Sn (space group I41/amd), dilute Zn solute / ML-r2SCAN meta-GGA / impurity solution energy relative to its pure element 0.4 eV
Ru (space group P6₃/mmc), Fe at infinite dilution / ML-r2SCAN meta-GGA / impurity solution energy relative to its pure element 0.4 eV